Estimates for ideal, clean interfaces

Compound & Theory & Remark & Work of separation [J/m²] \\
\hline
La(001) on HfO2(−111) (baddeleyite structure) & surrogate r2SCAN+rVV10 & this method failed a lab check: a work of adhesion's change between two substrates & 1.5 \\
Pm-3m CuAu3(111) on Pbam Ca2SnO4(010) & surrogate r2SCAN+rVV10 & this method failed a lab check: work of separation & 1.2 \\
rhombohedral InSe (0001)/K3Bi (0001) stack & surrogate r2SCAN+rVV10 & - & 0.3 \\
HoMg (100)/Ca2Ga2O5 (110) stack & surrogate r2SCAN+rVV10 & this method failed a lab check: work of separation & 2.4 \\